Machine-learning estimates, not calculations

Compound  Symmetry  Case  Theory  Result
wurtzite GaN  -  single O interstitial and Hf on the Ga sublattice on neighbouring sites  estimated HSE06  energy released by the reaction Hf_Ga(+1) + O_i(-2) → Hf_Ga–O_i(-1) 1.67 eV
α-Al2O3  -  substitutional I on the O site next to the Li_Al substitutional defect  estimated HSE06  stabilization energy of the pair in I_O(+2) + Li_Al(+1) → I_O–Li_Al(+3) 3.73 eV
w-AlN  -  Ge_Al-Mn_Al pair  ML-predicted HSE06  pair binding energy at total charge +1 0.06 eV
ferroelectric orthorhombic hafnia  -  vanadium interstitial defect adjacent to an O self-interstitial  ML-estimated HSE06  binding energy (positive if they attract) (Fermi level at the host's own trapped hole's level) -0.99 eV
monoclinic ZrO2  -  Be at a site normally held by Zr with a single Fe interstitial as its nearest neighbour  surrogate HSE06  binding energy (attraction positive) for Be_Zr(-2) + Fe_i(+1) → Be_Zr–Fe_i(-1) 1.59 eV
bixbyite Y2O3  -  interstitial Fe next to interstitial Na  ML-predicted HSE06  charge-conserving binding energy for Fe_i(0) + Na_i(+1) → Fe_i–Na_i(+1) 0.17 eV
InGaZnO4  P2/m  F_O-Ge_Zn pair, an ordered alloy  ML-estimated HSE06  binding energy when E_F lies at the conduction band's bottom -0.56 eV
hexagonal La2O3  -  first-neighbour pair formed by the Y-on-La substitution and substitutional S on the O site  ML-estimated HSE06  association energy for S_O(+6) + Y_La(0) → S_O–Y_La(+6) 0.62 eV